cubic BAs(110)/NiZnTe₂(100) [P4̄m2] [zincblende (110)] interface | ML-r²SCAN+rVV10 with HSE06 band edges | valence offset (film less substrate): 0.11 eV
K2Hg3AsRuO8 [P1] | ML-HSE | electronic permittivity: 4.00
AlIrF₆ [C2] | ML-r²SCAN+rVV10 | electron effective mass: 3.8 electron masses
Ni(111) bonded to diamond-structured C(001) | ML-r²SCAN+rVV10 with HSE06 band edges | electron barrier: 4.44 eV
SrY5Se6 [C2/m], (11-1) surface | ML-r²SCAN+rVV10 | surface energy: 0.82 J/m²
MgAl3B8 [P6/mmm] | ML-r²SCAN | shear modulus: 129 GPa
melt-quenched amorphous InGeCaOx (In:Ge:Ca = 74:14:12) | ML-r²SCAN+rVV10 (remark: a learned potential made the glass) | Young's modulus: 98 GPa
CrNi₅Pd₂ [I4/mmm] | ML-r²SCAN | phonon-limited resistivity at 300 K: 11.9 μΩ cm